Output of a DFT surrogate for materials that may not exist (not calculations).

[an ML model of a learned potential] amorphous Si0.72Y0.28O1.049N0.541: density = 3.44 g/cm^3